Estimates for ideal, clean interfaces

compound	method	remark	result
MoSi2(001) covered by Rh(001)	surrogate r²SCAN+rVV10	this method has passed no lab check, and failed one on pairs that react	interface separation energy 5.53 J/m²
film of V3S(110) [I-42m] on BP(100) [F-43m]	surrogate r²SCAN+rVV10	this method failed a lab check: work of separation	work of separation per unit area 3.59 J/m²